Estimated by a model fitted to DFT

[surrogate HSE06] hexagonal BN, S_N substitution next to a Sr atom occupying a B site: binding energy (positive if they attract) (between neutral defects) = 4.83 eV